Surrogate-model predictions

Q: What does ML-r2SCAN+rVV10 give for trigonal CaI2(0001) deposited on PbFCl-type NdSF(001)?
A: The ideal work of separation (W_sep) is 0.17 J/m^2.

Task: estimate the ML-r2SCAN+rVV10 result for hexagonal WC(11-20) deposited on hexagonal Ru7B3(0001).
Answer: ideal work of separation (W_sep) 5.38 J/m^2